Within ML-DFT-r2SCAN, Zr2Nb7In28Ga3Ru2 in Cmmm is found to have a colour CIELAB (L*) of 79.9.

LaSi3Ag2Ru8S6 in P3m1 was studied in ML-DFT-r2SCAN, where its colour CIELAB (L*) equals 74.1.

TiZrNi in P4/nmm was studied in ML-DFT-r2SCAN, where its colour CIELAB (L*) equals 79.7.

NiPt6Ag in P4/mmm was studied in ML-DFT-r2SCAN, where its colour CIELAB (L*) equals 88.2.

MgPt3La in P2_1/m was studied in ML-DFT-r2SCAN, where its colour CIELAB (L*) equals 77.2.

Ti4In2Os3Ru2 in P4mm was studied in ML-DFT-r2SCAN, where its colour CIELAB (L*) equals 79.8.

CoCu3 in P-6m2 was studied in ML-DFT-r2SCAN, where its colour CIELAB (L*) equals 86.1.

Within ML-DFT-r2SCAN, La3RhAl5 in P-62m is found to have a colour CIELAB (L*) of 79.5.

Ag4Co3Sn16 in P4/mmm was studied in ML-DFT-r2SCAN, where its colour CIELAB (L*) equals 86.0.

Within ML-DFT-r2SCAN, Ca3PtZn2 in Pnma is found to have a colour CIELAB (L*) of 82.0.

S3Bi in Pm-3m was studied in ML-DFT-r2SCAN, where its colour CIELAB (L*) equals 77.3.

Cr8Ru in I4/mmm was studied in ML-DFT-r2SCAN, where its colour CIELAB (L*) equals 79.6.